According to ML-r2SCAN+rVV10, Cs2LaCeS4 (P-3m1) has a conduction-band effective mass of 0.89 mₑ.
At the ML-r2SCAN+U, with HSE06's ε∞ level, NaBa₈Cu₃(VO₄)₇(SO₄) (#1) shows an ε_s of 11.5.